* LaPdSn (P63mc): ML-r2SCAN meta-GGA (remark: without LO-TO splitting) top optical phonon 160 cm⁻¹
* ordered CdSe0.75S0.25 (Pmm2): ML-r²SCAN+rVV10 (remark: without LO-TO splitting) top optical phonon 262 cm⁻¹
* Fe2Se9 (C2/c): ML-r²SCAN+rVV10 (remark: without LO-TO splitting) top optical phonon 308 cm⁻¹
* Ge4Mn2O12Zr (P4/nbm): ML-r²SCAN+U (remark: without LO-TO splitting) top optical phonon 878 cm⁻¹
* ordered Rb0.5Na0.5O (P21/m): ML-r²SCAN+rVV10 (remark: without LO-TO splitting) top optical phonon 865 cm⁻¹
* GeMgO11Ti4 (Pnnm): ML-r²SCAN+U (remark: without LO-TO splitting) top optical phonon 847 cm⁻¹
* O4SrZn3 (Cmmm): ML-r²SCANh (remark: without LO-TO splitting) top optical phonon 593 cm⁻¹
* Ge2Mg3Na2Te6 (Imm2): ML-r²SCAN+rVV10 (remark: without LO-TO splitting) top optical phonon 278 cm⁻¹
* As2Co2F3Mn3Se3V (Fmmm): ML-r²SCAN+rVV10 (remark: without LO-TO splitting) top optical phonon 370 cm⁻¹
* CLiO4Si (R3m): ML-r2SCAN meta-GGA (remark: without LO-TO splitting) top optical phonon 1578 cm⁻¹
* AsBa2In3Mn2S13Sc4 (R3): ML-r2SCAN meta-GGA (remark: without LO-TO splitting) top optical phonon 352 cm⁻¹
* Cd2SiO4 (Fddd): ML-r2SCAN meta-GGA (remark: without LO-TO splitting) top optical phonon 929 cm⁻¹
* Se8Ti5 (Pnnm): ML-r2SCAN meta-GGA (remark: without LO-TO splitting) top optical phonon 313 cm⁻¹
* CuH4Ho2O12S2 (R3): ML-r2SCAN meta-GGA (remark: without LO-TO splitting) top optical phonon 3775 cm⁻¹
* Sr2ScTaS6 (P21/c): ML-r2SCAN meta-GGA (remark: without LO-TO splitting) top optical phonon 424 cm⁻¹
* Ag4Cu2La12S3 (P2/m): ML-r2SCAN meta-GGA (remark: without LO-TO splitting) top optical phonon 215 cm⁻¹